CaHoV2O6 (Pc, #7) was studied in ML-r2SCAN+U, where its energy distance to the next-lowest conduction band with the same spin orientation equals 0.01 eV. Within ML-r2SCAN+U, MnOH2 (P21/c, #14) is found to have an energy distance to the next-lowest conduction band with the same spin orientation of 1.18 eV.